Properties predicted by machine learning for known or invented materials

ML-r2SCAN+rVV10 gives LiBiSeS [R3m] a c-axis hole mass m_h,c of 1.16 m_e.
ML-r2SCAN predicts that ZnHgSeCl [Pbam] has a c-axis hole mass m_h,c of 1.09 m_e.
ML-r2SCAN+rVV10 gives Rb₃AuSe₂ [R3̄c] a c-axis hole mass m_h,c of 4.9 m_e.
ML-r2SCAN+rVV10 predicts that Rb₃Tl₃NiAuSe₄ [P2₁] has a c-axis hole mass m_h,c of 2.48 m_e.
ML-r2SCAN predicts that K₃YScH₁₈N₉ [R3̄c] has a c-axis hole mass m_h,c of 7.0 m_e.
ML-r2SCAN+U+rVV10 predicts that MnPVO₅ [R3̄m] has a c-axis hole mass m_h,c of 9.7 m_e.
ML-r2SCAN+rVV10 predicts that B₁₈H₄₈Ge₅ [R3] has a c-axis hole mass m_h,c of 8.6 m_e.
ML-r2SCAN gives Na₂SrAl₄Si₄O₁₆ [Iba2] a c-axis hole mass m_h,c of 7.1 m_e.